Surrogate-model predictions for possibly hypothetical materials.

formula, space group, system, method, remark, result
Sc(0001)/1L-SnSe junction, -, -, ML-r²SCAN+rVV10 with HSE06 band edges, this method failed a lab check, n-type Schottky barrier 0.7 eV
TiCdAl2As4, No. 82, -, ML-hybrid DFT (HSE06), -, ion-clamped dielectric constant 10
BaLaAlTiO6, No. 47, -, ML-DFT (r2SCAN), -, mean κ_lat at 300 K with no phonon–isotope scattering (r2SCAN phonon BTE) 6 W/mK
Sc2Ta2BiSb, No. 115, -, ML-hybrid DFT (HSE06), -, predicted band gap 0.0 eV
Sr3CrO, Pm-3m, -, ML-DFT (r2SCAN), -, room-temperature resistivity 47 micro-ohm cm
amorphous Fe46B41Co13, -, -, ML-DFT (r2SCAN), a learned potential made the glass, gravimetric density 7.1 g/cc
Mg7Cu2Zn11, No. 218, -, ML-DFT (r2SCAN), -, predicted band gap 0.0 eV
K4Hf3RhN3O12, R-3, -, ML-DFT (r2SCAN), -, ion-clamped dielectric constant 3.6
a-Ta2O5-ZrO2-ZnO (molar ratio 44.9:34.8:20.3), -, -, ML-r²SCAN+rVV10, a learned potential made the glass, per-atom formation energy -3.1 eV per atom
K6NpO6, No. 148, (01-12)-oriented surface, ML-DFT (r2SCAN), -, ionisation energy 2.3 eV
KCa5Sb3S3O2, P21/c, "neutral O vacancy, O-rich", ML-r²SCAN+rVV10, -, ΔEf 6.1 eV
CoIn, No. 221, (110)-oriented surface, ML-RPBE, -, RPBE adsorption energy of N 0.1 eV
Ga0.4375In0.5625As/Al0.75Ga0.25As0.9375Sb0.0625 heterostructure on a (001) InP substrate, -, -, ML-HSE06+SOC, this method failed a lab check, valence band discontinuity ΔEv (positive if higher in the first layer) 0.2 eV
Ba3Ru on amorphous Al2O3, -, -, ML-DFT (r2SCAN), a learned potential made the glass; this method failed a lab check, gate electrode EWF 3.2 eV
KNaGa2Se4, C2/c, -, ML-hybrid DFT (HSE06), -, predicted band gap 2.8 eV
Si(111) [Fd-3m]/AgLaOS(001) [P4/nmm] heterostructure, -, -, ML-r²SCAN+rVV10 with HSE06 band edges, -, valence band discontinuity ΔEv (positive if higher in the film) 0.5 eV
Ga0.3125Al0.6875As/ZnTe0.0625Se0.9375 heterostructure on a (001) GaAs substrate, -, -, ML-HSE06+SOC, this method failed a lab check, valence band discontinuity ΔEv (positive if higher in the first layer) 0.5 eV
ZnGa2CeP4, No. 121, gallium vacancy, ML-r²SCAN with HSE06 band edges, further charges may be stable, (0/+) thermodynamic transition level above the valence band edge 0.6 eV
In0.25Ga0.75As0.8125P0.1875/Al0.9375In0.0625As heterostructure on a (001) InP substrate, -, -, ML-HSE06+SOC, this method failed a lab check, conduction band discontinuity ΔEc (positive if higher in the second layer) 0.5 eV
a-SiO2-Lu2O3 (molar ratio 75:25), -, -, ML-r²SCAN+rVV10, a learned potential made the glass, Young's modulus of elasticity 84 GPa
Ga0.5In0.5P/GaSb heterostructure on a (001) GaAs substrate, -, -, ML-HSE06+SOC, this method failed a lab check, valence band discontinuity ΔEv (positive if higher in the first layer) -1.5 eV
KLiSbAsO6, No. 11, -, ML-r²SCAN+rVV10, -, me* 0.5 mₑ
Cs3Ru2Cl9, No. 194, -, ML-hybrid DFT (HSE06), -, predicted band gap 1.8 eV
BiScO3/LaLuO3 heterostructure on a (001) GdScO3 substrate, -, -, an ML model of a dielectric-dependent hybrid+SOC, this method failed a lab check, conduction band discontinuity ΔEc (positive if higher in the second layer) 2.7 eV